Estimated by a model fitted to DFT

Task: estimate the ML-predicted r2SCAN result for interstitially diffusing Hf [+2] in SiC (4H).
Answer: energy barrier for diffusion (excluding formation) 2.1 eV

Q: What does ML-predicted r2SCAN give for the W_Ga-V_Ga pair with charge 0 in GaAs (zinc-blende)?
A: The migration barrier is 2.26 eV.

Q: What does surrogate HSE06 give for N_Te bound to a nearest-neighbour Te vacancy, q = +3 in zinc-blende CdTe?
A: The migration enthalpy is 1.29 eV.

Q: What does estimated r2SCAN give for Fe substituting Ni and migrating via a Ni vacancy in Ni (fcc)?
A: The migration barrier is 1.22 eV.

Q: What does ML-estimated HSE06 give for interstitial N diffusion in YOF [R-3m] (rhombohedral, charge +1)?
A: The rate-limiting migration barrier is 1.64 eV.

Q: What does ML-predicted r2SCAN give for vacancy-mediated Re_Al (V_Al partner) carrying total charge -3 in AlN (wurtzite)?
A: The migration barrier is 2.78 eV.

Q: What does estimated r2SCAN give for N on interstitial sites in charge state -1 in LaAlO3 [R-3c] (rhombohedral)?
A: The migration energy is 1.29 eV.

Q: What does surrogate HSE06 give for As migration by the vacancy mechanism in Al2O3 [R-3c] (corundum, on O's site, paired with a vacancy of O, charge +1)?
A: The migration energy is 2.9 eV.

Task: estimate the surrogate HSE06 result for the Mo interstitial carrying total charge +2 in ZrO2 [P42/nmc] (tetragonal).
Answer: activation energy for migration 2.18 eV

Task: estimate the surrogate HSE06 result for Si-site Cd with an adjacent Si vacancy, q = -1 in Si [Fd-3m] (diamond-cubic).
Answer: hopping barrier for long-range diffusion 1.77 eV

Task: estimate the surrogate r2SCAN result for F_Si bound to a nearest-neighbour Si vacancy in CoSi2 (fluorite-type).
Answer: migration barrier 1.7 eV

Q: What does ML-predicted HSE06 give for Re_Ca + V_Ca complex carrying total charge -1 in CaF2 [Fm-3m] (fluorite-type)?
A: The migration enthalpy is 2.6 eV.

Task: estimate the ML-estimated r2SCAN result for C on the O site paired with a O vacancy, q = +2 in HfSiO4 (zircon-type).
Answer: rate-limiting migration barrier 2.41 eV

Q: What does ML-r2SCAN give for Sn migration by the interstitial mechanism in GaP [F-43m] (zinc-blende, charge +1)?
A: The diffusion barrier is 1.09 eV.

Q: What does ML-estimated r2SCAN give for Pt in interstitial configuration, q = +2 in litharge-type SnO?
A: The migration enthalpy is 1.03 eV.

Q: What does ML-predicted r2SCAN give for H hopping via vacancies in NiSi [Pnma] (orthorhombic, on Ni's site, paired with a vacancy of Ni)?
A: The migration barrier is 1.54 eV.

Q: What does estimated r2SCAN give for C on the O site paired with a O vacancy in charge state -2 in β-Ga2O3?
A: The migration energy is 3.53 eV.

Task: estimate the ML-estimated HSE06 result for interstitially diffusing Al with charge +1 in HfO2 [P21/c] (monoclinic).
Answer: migration barrier 2.58 eV

Q: What does ML-r2SCAN give for Ca_i, q = +2 in zircon, ZrSiO4?
A: The migration enthalpy is 0.25 eV.

Task: estimate the ML-r2SCAN result for interstitially diffusing In in charge state +1 in BeO [P63mc] (wurtzite).
Answer: migration enthalpy 1.24 eV

Task: estimate the estimated HSE result for diffusion of interstitial vanadium in bulk 2H-MoS₂ (q=+2).
Answer: migration barrier 1.4 eV

Q: What does ML-predicted HSE06 give for Pd migration by the interstitial mechanism in WS2 [P63/mmc] (bulk 2H, charge 0)?
A: The long-range migration barrier is 0.94 eV.

Q: What does ML-predicted r2SCAN give for the Ta interstitial in the +3 charge state in GaSb [F-43m] (zinc-blende)?
A: The migration barrier is 1.45 eV.

Q: What does ML-predicted r2SCAN give for Mg_Ag with a neighbouring V_Ag in fcc Ag?
A: The diffusion barrier is 0.59 eV.

Task: estimate the surrogate HSE06 result for N migration by the vacancy mechanism in AlAs [F-43m] (zinc-blende, on As's site, paired with a vacancy of As, charge -3).
Answer: hopping barrier for long-range diffusion 2.71 eV

Task: estimate the ML-r2SCAN result for Ca on interstitial sites carrying total charge +2 in GeO2 [P42/mnm] (rutile).
Answer: diffusion barrier 0.43 eV

Q: What does ML-r2SCAN give for the +3 state of I_As with a neighbouring V_As in InGaAs2 [P-4m2] (ordered zinc-blende)?
A: The migration enthalpy is 2.48 eV.

Q: What does estimated r2SCAN give for Si interstitial, q = +2 in TiO2 (anatase)?
A: The migration energy is 1.28 eV.

Q: What does ML-predicted r2SCAN give for Mo_Zn + V_Zn complex carrying total charge -3 in zinc-blende ZnTe?
A: The energy barrier for diffusion (excluding formation) is 1.37 eV.

Task: estimate the surrogate HSE06 result for F_int^+1 in Ge (diamond-cubic).
Answer: diffusion barrier 1.64 eV

Task: estimate the surrogate r2SCAN result for Si migration by the interstitial mechanism in BAs [F-43m] (zinc-blende, charge +4).
Answer: activation energy for migration 2.51 eV

Q: What does ML-predicted r2SCAN give for F_W–V_W pair in W [Im-3m] (bcc)?
A: The long-range migration barrier is 1.6 eV.